# Learned estimates of DFT results

Task: estimate the ML-r2SCAN + SOC result for triclinic Ag6Mo10O33 (P-1, No. 2).
Answer: magnitude of the valence-band spin splitting 0.00 meV

Task: estimate the ML-r²SCAN result for Zr3Mn4Nb9Co16 (P1).
Answer: single-crystal elastic constant C11 288 GPa